| crystal | symmetry | system | method | remark | result |
|---|---|---|---|---|---|
| glassy Ta-doped SiO2 (18 cation % Ta) | - | - | an ML model of a learned potential | - | density (d) 3.07 g/cm³ |
| K4Ga2(NH2)(OH)2F7 (101) | P1, no. 1 | - | ML-r2SCAN | - | surface energy σ 0.31 J/m² |
| La5Ga2Sb | Imm2, no. 44 | - | ML-r2SCAN | - | formation energy from the elements -0.74 eV atom⁻¹ |
| glassy Y-Mg-Si-Ti-O (cation ratio Y:Mg:Si:Ti = 63:24:7:6) | - | - | ML-r2SCAN | a learned potential made the glass | predicted bandgap energy with band tails included 3.67 eV |
| SmGd3YBiO10 | P-1, no. 2 | - | ML-r²SCAN+rVV10, without spin-orbit coupling, averaged at 300 K, over all directions | - | avg. mh* 3.8 m₀ |
| Zn2SnSiN4 | Pmn21, no. 31 | Al-on-Zn substitution (Al_Zn) | ML-DD-RSH-CAM | further charges may be stable | acceptor ionization energy (0/-) 3.41 eV |
| Al0.625Ga0.375As/Al0.4375Ga0.5625Sb on GaAs(001) | - | - | ML-HSE06 + spin-orbit coupling | this method failed a lab check | valence-band offset (Al0.625Ga0.375As minus Al0.4375Ga0.5625Sb) -1.33 eV |
| YInAg6O6 (210) | Pm-3, no. 200 | - | ML-r2SCAN | - | E_ads(O) from r2SCAN 2.49 eV |
| Ti2GeO5 | Pnnm | (110) surface | ML-r2SCAN | - | ionization potential 6.02 eV |
| In0.1875Al0.8125As0.3125Sb0.6875/MgS0.1875Se0.8125 on InP(001) | - | - | ML-HSE06 + spin-orbit coupling | this method failed a lab check | conduction-band offset (MgS0.1875Se0.8125 minus In0.1875Al0.8125As0.3125Sb0.6875) -0.10 eV |
| Ti3Zn2Ga (100) | Cmmm, no. 65 | - | ML-PBEsol | - | workfunction 4.26 eV |
| Ho2Pt9Ga3 (110) | Cmcm, no. 63 | - | an ML model of the study of adsorption in HSE06 (starting from r²SCAN's structures) | - | hydrogen adsorption energy calculated with the HSE06 hybrid functional -0.63 eV |
| Al3Tl2Mo4Pd9 | Pnnm, no. 58 | - | ML-r2SCAN | - | shear modulus 55 GPa |
| BaAgCuGeSe4 | I-4, no. 82 | - | ML-r²SCAN+rVV10 | - | incompressibility 48.9 GPa |
| NiGa on Si(110) | - | - | ML-r²SCAN with HSE06 band edges | this method failed a lab check | n-type Schottky barrier height 0.53 eV |
| PbZrO3/BiScO3 on PbSnO3(001) | - | - | an ML model of a dielectric-dependent hybrid + spin-orbit coupling | this method failed a lab check | valence-band offset (PbZrO3 minus BiScO3) 0.13 eV |